Estimates for ideal, clean interfaces

Q: What does surrogate r²SCAN+rVV10 give for Im-3m Fe(110) on P63/mmc SrIn2P2(0001) (remark: this method failed a lab check: work of separation)?
A: The interfacial work of separation is 2.1 J m-2.